film of Fm-3m ZrN(100) on Fm-3m LaBi(100) by ML-r2SCAN+rVV10 (remark: this method failed a lab check) => work of separation per unit area 1.17 J/m²
film of F-43m ZnSe(110) on P63/mmc LaSeF(0001) by ML-r2SCAN+rVV10 (remark: this method failed a lab check) => work of separation per unit area 0.54 J/m²
P42/mnm TaO2(100) on F-43m HoAuSn(110) by ML-r2SCAN+rVV10 (remark: this method failed a lab check) => work of separation per unit area 1.60 J/m²
film of Pm-3m VIr3(110) on P4/nmm ZrS(001), coincidence cell 2 by ML-r2SCAN+rVV10 (remark: this method failed a lab check) => work of separation per unit area 2.84 J/m²